NbRh6Pt2 (space group C2/m)
functional: ML-DFT-r2SCAN
bulk modulus: 273 GPa

Sr4Bi2O (space group I4/mmm), Sr_i migration, ion charge: 2, path: the easiest
functional: ML-HSE06 on a learned potential's paths
migration barrier: 0.7 eV

LaVC3 (space group P1)
functional: ML-DFT-r2SCAN
shear modulus: 85 GPa

NbS2 (space group P6_3/mmc), Nb_i migration, ion charge: 1, path: the easiest
functional: ML-r2SCAN on a learned potential's paths
migration barrier: 1.0 eV

pyrochlore Tm2Sn2O7
functional: ML-DFT-r2SCAN
mean electron mass: 0.3 m_e

a-SiO2/(Pr,P)Ox/a-HfO2 (Pr:P = 75:25 in the interlayer)
functional: ML-DFT-r2SCAN
remark: a learned potential made the glass; this method failed a lab check; the HfO2 is largely crystalline
threshold shift: -0.52 V

Nd2Hf2O7 (space group Pcca)
functional: ML-r2SCAN0
static permittivity: 23

Sc3Se4 (space group I4/mmm)
functional: ML-r2SCAN, quasi-harmonic to first order
mean linear thermal expansion at 300 K by r2SCAN: 12 10⁻⁶/K